Neural-network predictions for known or invented materials (not calculations).

According to ML-r²SCAN, non-crystalline Nb<sub>0.43</sub>Ta<sub>0.3</sub>Sr<sub>0.27</sub>O<sub>2.1</sub> (remark: a learned potential made the glass) has a zero-frequency dielectric constant of 17.5.